Values estimated by a neural network for known or invented materials (not calculations):

Pd(111)/Li<sub>3</sub>As(0001) interface by ML-r2SCAN+rVV10 with HSE06 band edges (remark: this method failed a lab check) → φ<sub>Bn</sub> 0.17 eV
Ge<sub>8</sub>Te<sub>7</sub>S (space group P-1) by ML-r2SCAN+rVV10 → formation energy from the elements -0.05 eV atom⁻¹
Fe<sub>3</sub>Co<sub>4</sub>V<sub>3</sub> (space group P6<sub>3</sub>mc) by ML-DFT-r2SCAN → G 83 GPa
LaNiAsO<sub>6</sub> (space group P6<sub>3</sub>22), vacant oxygen site (VO), in the growth that favours it most by ML-r2SCAN with HSE06 band edges (remark: further charges may be stable) → formation energy with the Fermi level at midgap 1.42 eV